Read every value below as a machine-learned estimate of what the stated method would give, not as a calculation or measurement. Some random noise has been added.

For reference, the estimated HSE overall cluster binding energy (all species neutral, positive when more stable than the fully separated parts) for a vacancy decorated with two S and one P on adjacent substitutional sites in Ge (germanium) is 6.0 eV.
The value we adopt for the estimated HSE E_bind (positive = bound) for neutral defects of Ca on Ge's site next to interstitial W in diamond-cubic Ge (Fd-3m) is about 2.22 eV.
If you need the sequential binding energy (energy with which the preformed neutral cluster holds one further neutral interstitial) for an extra sodium atom between lattice sites bound to a vacancy with four Bi on neighbouring lattice sites in Ge, estimated HSE gives about 0.61 eV.
The table lists the estimated HSE interstitial-to-cluster binding energy for the defect in Si (silicon) made by adding the Al_i defect to the N2V complex (remark: all defects neutral) as 3.75 eV.
The table lists the estimated HSE trapping energy (energy released when the neutral cluster binds one more neutral interstitial) for the vacancy-centred SbV cluster in diamond-cubic Ge after capturing sulfur at an interstitial site as 3.3 eV.
Using estimated HSE, we find that the trap binding energy (last interstitial only, all species neutral, positive if trapped) for a complex of one vacancy and one S on adjoining lattice sites in germanium (Ge) after capturing interstitial tantalum is 2.46 eV.
For the binding energy Eb for neutral pair from neutral constituents (positive means attraction) for a pair made of a single vacancy and substitutional bismuth (V_Ge–Bi_Ge) in diamond-cubic germanium, the estimated HSE value is 1.93 eV.
The stepwise interstitial binding energy that estimated HSE assigns to the chlorine interstitial trapped by a vacancy whose nearest neighbours include three S in α-Ge (remark: all defects neutral) is about 3.4 eV.
For the binding energy of the complex (neutral defects, energy cost of separating the pair) for a Ru interstitial complexed with Ta at a substitutional site in silicon-I, the estimated HSE value is 2.0 eV.
System: Ag_i–Co_Si in silicon-I; functional: estimated HSE; pair binding energy (positive means attraction) for neutral defects: about 1.9 eV.
Here the binding energy (positive if they attract) (between neutral defects) for Si-site Cu neighboring Ge-site Nb in zinc-blende Si0.5Ge0.5 (ordered arrangement of the alloy atoms) is given by estimated HSE as 2.3 eV.
In estimated HSE, the binding energy (positive if they attract) (between neutral defects) associated with interstitial Cu next to interstitial Fe in diamond-cubic Ge (Fd-3m) is about 1.2 eV.
Result for a defect pair of a substitutional Nb impurity and a substitutional Co impurity in diamond cubic Si (Fd-3m), estimated HSE level, complex binding energy for neutral defects (positive if bound): 2.57 eV.
